Predictions of a model fitted to DFT for real and hypothetical materials.

According to ML-r²SCAN+rVV10, orthorhombic C6HN2OS4 in Fdd2 has a ΔH_f of 0.2 eV/atom.

At the ML-PBEsol level, tetragonal Zr5Ge3 in I4/mcm shows a ΔH_f of -0.8 eV/atom.

At the ML-r2SCAN level, EuTi31C32 in Cm shows a ΔH_f of -0.8 eV/atom.

At the ML-r2SCAN level, tetragonal Mg3Mn7In3Pd2 in P-4m2 shows a ΔH_f of -0.2 eV/atom.